Machine-learning estimates, not calculations

Within surrogate HSE06, beryllium at an interstitial site paired with beryllium at an interstitial site in gallium nitride (remark: shallow levels aren't counted) is found to have a (2+/+) defect level above the top of the valence band of 3.04 eV.